# Properties predicted by machine learning (not calculations)

Task: estimate the ML-DFT-HSE06 result for LiPbCl3 (space group R3c).
Answer: predicted band gap 4.83 eV

Q: What does ML-DFT-r2SCAN give for AuPdCaSr (space group Amm2)?
A: The plasma frequency is 4.08 eV.

Q: What does ML-DFT-r2SCAN give for a W3Pt gate electrode on ZrO2, with 7 O/nm² at the interface (remark: a learned potential made the glass; this method failed a lab check)?
A: The effective work function is 4.73 eV.

Q: What does ML-r²SCAN with hybrid band edges give for Ba0.8Si0.2O1.2/InP (remark: a learned potential made the glass; this method failed a lab check)?
A: The electron barrier is 2.15 eV.

Q: What does ML-DFT-r2SCAN give for RhNiNb2(110) surface (space group P4/mmm)?
A: The work function is 4.28 eV.

Q: What does ML-r²SCAN+rVV10 give for ScSi(010)/ThTe(110) (remark: this method failed a lab check)?
A: The work of separation is 1.60 J/m².

Task: estimate the ML-r²SCAN+rVV10 result for the (110) surface of Na4SnBi4 (space group I4/m).
Answer: work function 3.18 eV

Task: estimate the ML model of the study of adsorption in HSE06 (starting from r²SCAN's structures) result for the (010) surface of Ti5Cu (space group Cmmm).
Answer: adsorption energy of H by HSE06 -1.12 eV

Q: What does ML-r²SCAN+rVV10 with HSE06 band edges give for a barium vacancy defect (Vac_{Ba}) in Bi3Ba7KSe3 (space group R3) (in the growth that favours it most) (remark: further charges may be stable)?
A: The formation energy with Fermi level in mid gap is 1.44 eV.

Task: estimate the ML-DFT-r2SCAN result for RhBF6(10-1) surface (space group P21/m).
Answer: ionization energy 8.44 eV

Task: estimate the ML-DFT-r2SCAN result for B4As3PC8 (space group P-1).
Answer: predicted band gap 0.89 eV

Task: estimate the ML-r²SCAN+rVV10 result for a neutral cesium vacancy defect (Vac_{Cs}) in In4CsAs3S2 (space group P-4m2) (Cs-rich).
Answer: defect formation energy 3.28 eV

Task: estimate the ML model of a dielectric-dependent hybrid + spin-orbit coupling result for the CaSnO3/Ba0.5Ca0.5Zr0.25Hf0.75O3 interface on Ba0.5Pb0.5TiO3(001) (remark: this method failed a lab check).
Answer: hole barrier from the first layer into the second -0.29 eV

Task: estimate the ML-DFT-r2SCAN result for Rh3CaSb2 (space group C2/m).
Answer: shear modulus 51 GPa

Task: estimate the ML-r²SCAN with HSE06 band edges result for CoGa3 on AlGaAs2(001) (remark: this method failed a lab check).
Answer: electron barrier 0.88 eV

Task: estimate the ML-r²SCAN+rVV10 result for Na3Cs2Br5 (space group C2/m).
Answer: hole mass 3.00 m_e

Task: estimate the ML-DFT-r2SCAN result for a dilute Ba solute in V (space group Im-3m).
Answer: heat of solution from its element 5.44 eV

Task: estimate the ML-r²SCAN+D3 result for AsSbTe glass (atomic ratio As:Sb:Te = 11:34:55) (remark: a learned potential made the glass).
Answer: formation energy 0.02 eV/atom

Task: estimate the ML-DFT-r2SCAN result for La28MgAl2Ga (space group Amm2).
Answer: predicted band gap 0.00 eV

Q: What does ML-r²SCAN+rVV10 give for Fm-3m NaCl(100) on P-3m1 CaZn2P2(0001) (remark: this method failed a lab check)?
A: The work of separation is 0.41 J/m².

Q: What does ML-DFT-r2SCAN give for AlGaAs2(001) with a Nb3Pt overlayer?
A: The interface energy is 0.83 J/m².

Task: estimate the ML-DFT-r2SCAN result for Os3CoSi4(01-15) surface (space group R3).
Answer: work function 4.97 eV

Task: estimate the ML-DFT-r2SCAN result for NpNa2CsO5 (space group Immm) (at 300 K).
Answer: isotopically pure lattice thermal conductivity 2.14 W/(m K)

Q: What does ML-r²SCAN+rVV10 give for a neutral copper vacancy defect (Vac_{Cu}) in Ag4Cu2USb3S5 (space group R-3m) (Cu-rich)?
A: The defect formation energy is 0.35 eV.

Q: What does ML-DFT-r2SCAN give for the (02-21) surface of MgMn2P2 (space group P-3m1)?
A: The ionization energy is 4.34 eV.

Task: estimate the ML-r²SCAN+rVV10 result for the ScCl(OH)2 homobilayer (remark: this method failed a lab check).
Answer: work of separation 0.633 J/m²

Q: What does ML-DFT-r2SCAN give for Pd6Sn3NiCu3Fe2Sc12 (space group P-62m)?
A: The shear modulus is 38.5 GPa.

Q: What does ML-DFT-HSE06 give for Si–Al–Sr–O–N glass (21.1 at.% Si, 15 at.% Al, 2.3 at.% Sr, 50.5 at.% O and 11.1 at.% N) (remark: a learned potential made the glass)?
A: The predicted gap with tail states is 4.67 eV.

Task: estimate the ML-r²SCAN+U result for WSnMnO6 (space group P2).
Answer: mean electron mass 1.93 m_e

Q: What does an ML model of the study of a defect (r²SCAN, against HSE06's band edges) give for Cu on In's site in InAl3P4 (space group P-43m) (remark: further charges may be stable)?
A: The defect's formation energy in mid-gap, under the growth that favours it is 1.49 eV.

Task: estimate the ML model of a learned potential result for Si30.6Mg4.2O65.3 glass.
Answer: density 2.24 g/cm³

Q: What does ML-r²SCAN+rVV10 give for Cu3SnRb2Mg6(131) surface (space group C2/m)?
A: The surface energy is 0.53 J/m2.